Output of a DFT surrogate for possibly hypothetical materials:

## Cr4Rh6CuAuIn4 (space group P21), (001) surface
ML-r2SCAN results
work function Φ: 4.6 eV

## crystalline SrW/a-ZrO₂, with 2 O/nm² at the interface
ML-r2SCAN results
remark: a learned potential made the glass
unrelaxed interfacial separation energy per unit area: 3.2 J/m²

## LiSr₄CuO₄(CO₃)₂ (space group I-42m)
ML-r2SCAN+rVV10 results
average electron effective mass: 1.5 m₀

## amorphous Si81Ni19 oxynitride with 29% N
ML-r2SCAN with HSE06's shift results
remark: a learned potential made the glass; this method failed a lab check
estimated Tauc optical gap: 4.4 eV

## Ba3PtZrS6 (space group C2/c)
ML-r2SCAN and r2SCAN+rVV10 results
ion-clamped dielectric constant: 6.3

## HfS₂(0001) on AlSb(100), fit 2
ML-r2SCAN+rVV10 with HSE06 band edges results
band offset VBM(HfS₂) − VBM(AlSb): -1.3 eV

## crystalline AlCr/a-HfO₂
ML-r2SCAN results
remark: a learned potential made the glass
unrelaxed interfacial separation energy per unit area: 2.5 J/m²

## MoRh₃ on a CdTe(110) substrate
ML-r2SCAN results
specific interface energy γ_i: 1.1 J/m²

## Ti₅Si₃ on a GaN(0001) substrate
ML-r2SCAN results
specific interface energy γ_i: 0.4 J/m²

## ruthenium tantalum silicide (Ru₂TaSi) (space group Fm-3m), (331) facet
ML-r2SCAN results
surface energy per unit area: 1.6 J/m²

## double perovskite Ca₃WO₆
ML-r2SCAN results
average linear thermal expansion coefficient at 300 K: 9 ppm/°C

## bismuth aluminum sulfide (BiAl₄S₅) (space group Immm)
ML-r2SCAN+rVV10 results
unscreened plasma frequency: 3.5 eV